Estimates for ideal, clean interfaces

Compound	Theory	Remark	Work of separation [J m⁻²]
cubic ZnAl2O4(110) on top of orthorhombic ZnGeN2(010)	ML-estimated r²SCAN+rVV10	-	1.99
Pnma LaInO3(001) on Imma MgB7(010)	ML-estimated r²SCAN+rVV10	-	2.89
cubic Co2MnGa(110) on top of cubic YZn(110)	ML-estimated r²SCAN+rVV10	-	3.17
face-centered cubic Pd(100) on top of tetragonal TaRu(101)	ML-estimated r²SCAN+rVV10	-	4.94
hexagonal WN(0001) on top of cubic HfO2(111)	ML-estimated r²SCAN+rVV10	this method failed a lab check: work of separation	2.38
tetragonal Sn(101) on top of CsCl-type TiRe(110)	ML-estimated r²SCAN+rVV10	-	3.17
trirutile MgSb2O6(101) on top of tetragonal Ag4SiO4(110)	ML-estimated r²SCAN+rVV10	-	1.41
P63/mmc V2GaC(0001) on I-42m Zr3GeO8(101)	ML-estimated r²SCAN+rVV10	this method failed a lab check: work of separation	2.9
Cmcm YSi(010) on Im-3m Li(110)	ML-estimated r²SCAN+rVV10	-	1.16
Fd-3m ScNi2(110) on P42/mnm MoO2(100)	ML-estimated r²SCAN+rVV10	-	2.76
tetragonal MgH2(110) on top of monoclinic Sc2Si2O7(010)	ML-estimated r²SCAN+rVV10	-	1.31
hexagonal AlB2(10-11) on top of orthorhombic CaCl2(010)	ML-estimated r²SCAN+rVV10	this method failed a lab check: work of separation	0.43
γ-Ni(110) on top of body-centered cubic Mo(110)	ML-estimated r²SCAN+rVV10	-	5.08
orthorhombic LaLuO3(100) on top of monoclinic SrBi2O4(100)	ML-estimated r²SCAN+rVV10	-	0.76
cubic Laves phase MgCu2(111) on top of rhombohedral Al2O3(0001)	ML-estimated r²SCAN+rVV10	this method failed a lab check: work of separation	2.82
Pnnm CrB4(101) on I4/mcm Mo2B(001)	ML-estimated r²SCAN+rVV10	-	4.82
orthorhombic Ru5Si3(010) on top of hexagonal close-packed Os(10-11)	ML-estimated r²SCAN+rVV10	-	5.18
sillenite-type Bi12SiO20(100) on top of cubic SrSe(100)	ML-estimated r²SCAN+rVV10	-	0.83
C2/m Ga2O3(100) on P4/nmm BiOF(001)	ML-estimated r²SCAN+rVV10	-	0.53
pyrite-type PtAs2(110) on top of orthorhombic InOF(101)	ML-estimated r²SCAN+rVV10	-	0.89
cubic ZnS(110) on top of half-Heusler NdPdBi(110)	ML-estimated r²SCAN+rVV10	-	0.92
cubic ScSe(100) on top of cubic Nb3Pt(100)	ML-estimated r²SCAN+rVV10	-	2.17
monoclinic TaAs2(10-1) on top of hexagonal Cd(0001)	ML-estimated r²SCAN+rVV10	-	0.9
I4/mmm In(101) on P63/mmc Ti2GaN(0001)	ML-estimated r²SCAN+rVV10	-	3.12